Estimates from a network trained on simulations for materials that may not exist (not first-principles results)

ML-DFT (r2SCAN) run on cubic ZnGaCr4Te8 (F-43m, No. 216) (remark: probably metallic, and in good metals electrons carry most of the heat) finished: minimum lattice thermal conductivity κ_min = 0.486 W/(m·K)
ML-DFT (r2SCAN) run on orthorhombic DyRuN (Pnma, No. 62) (remark: probably metallic, and in good metals electrons carry most of the heat) finished: minimum lattice thermal conductivity κ_min = 1.00 W/(m·K)
ML-DFT (r2SCAN) run on AlNiGeRu2Pt5 (P-62m) (remark: probably metallic, and in good metals electrons carry most of the heat) finished: minimum lattice thermal conductivity κ_min = 0.89 W/(m·K)
ML-DFT (r2SCAN) run on Pd9SiBi2 (P4/mmm) (remark: probably metallic, and in good metals electrons carry most of the heat) finished: minimum lattice thermal conductivity κ_min = 0.650 W/(m·K)
ML-DFT (r2SCAN) run on orthorhombic TiAgAl (Cmcm, No. 63) (remark: probably metallic, and in good metals electrons carry most of the heat) finished: minimum lattice thermal conductivity κ_min = 0.99 W/(m·K)
ML-DFT (r2SCAN) run on orthorhombic Ti6NbBi (Amm2, No. 38) (remark: probably metallic, and in good metals electrons carry most of the heat) finished: minimum lattice thermal conductivity κ_min = 0.774 W/(m·K)
ML-DFT (r2SCAN) run on tetragonal La3Mg2 (P4/mmm, No. 123) (remark: probably metallic, and in good metals electrons carry most of the heat) finished: minimum lattice thermal conductivity κ_min = 0.405 W/(m·K)
ML-r2SCAN+U run on rhombohedral NiHfO3 (R3c, No. 161) finished: minimum lattice thermal conductivity κ_min = 1.40 W/(m·K)
ML-DFT (r2SCAN) run on cubic CrCoRuGa (F-43m, No. 216) (remark: probably metallic, and in good metals electrons carry most of the heat) finished: minimum lattice thermal conductivity κ_min = 1.33 W/(m·K)
ML-DFT (r2SCAN) run on hexagonal Mg3Ti (P63/mmc, No. 194) (remark: probably metallic, and in good metals electrons carry most of the heat) finished: minimum lattice thermal conductivity κ_min = 0.94 W/(m·K)
ML-r2SCAN+U run on Ca2Mo3O8 (P63mc) finished: minimum lattice thermal conductivity κ_min = 1.15 W/(m·K)
ML-r2SCAN+rVV10 run on monoclinic CBr4FMgNa3O7P2 (P21/m, No. 11) finished: minimum lattice thermal conductivity κ_min = 0.648 W/(m·K)
ML-r2SCAN+rVV10 run on BaAcGaS4 (P21/m) finished: minimum lattice thermal conductivity κ_min = 0.494 W/(m·K)
ML-DFT (r2SCAN) run on triclinic Na3Sr4Ta2Ag3O12 (P1, No. 1) finished: minimum lattice thermal conductivity κ_min = 0.89 W/(m·K)
ML-DFT (r2SCAN) run on cubic Sc2Ir (Fd-3m, No. 227) (remark: probably metallic, and in good metals electrons carry most of the heat) finished: minimum lattice thermal conductivity κ_min = 0.634 W/(m·K)
ML-DFT (r2SCAN) run on hexagonal Sc4GaC2Bi (P-6m2, No. 187) (remark: probably metallic, and in good metals electrons carry most of the heat) finished: minimum lattice thermal conductivity κ_min = 1.00 W/(m·K)